Estimated by a model fitted to DFT

baddeleyite-type HfO2, vacancy–lithium defect pair (Vac_{O}–Li_{i}) by ML-hybrid DFT (HSE06) (remark: shallow levels aren't counted) -> transition level (3+/+) above Ev 3.4 eV